Estimated by a model fitted to DFT

When the -2 state of S(i) in quartz-type GeO2 is calculated with ML-estimated r2SCAN, the migration barrier is 0.49 eV.

We ran ML-estimated r2SCAN on interstitial Cu diffusion in ZnSe (F-43m) (zinc-blende, charge +2) and found that its migration barrier is 0.43 eV.

We ran estimated r2SCAN on vacancy-mediated niobium diffusion in SiC (F-43m) (3C, on Si's site, paired with a vacancy of Si, charge -2) and found that its migration energy is 3.78 eV.

We ran estimated r2SCAN on Ag_int carrying total charge +2 in cuprite Cu2O and found that its migration enthalpy is 0.41 eV.

We ran estimated r2SCAN on interstitial Ru atoms, q = +4 in zinc-blende ZnS and found that its diffusion barrier is 1.67 eV.

When Sn in interstitial configuration [0] in LiTaO3 (R3c) (rhombohedral) is calculated with ML-r2SCAN, the migration barrier is 0.87 eV.

We ran ML-estimated r2SCAN on the N interstitial in the -1 charge state in LaAlO3 (rhombohedral) and found that its rate-limiting migration barrier is 1.38 eV.

When interstitial N atoms [-1] in HfO2 (P21/c) (monoclinic) is calculated with ML-predicted r2SCAN, the energy barrier for diffusion (excluding formation) is 1.88 eV.